crystal  symmetry  method  remark  result
Fm3̄m BaF₂(111) grown on P3̄m1 MgO₂H₂(0001)  -  ML-r2SCAN+rVV10  this method failed a lab check  interfacial work of separation 0.38 J m⁻²
Co₂Sn₂Te₅  C2/m, No. 12  ML-r2SCAN+rVV10  -  predicted band gap 0.00 eV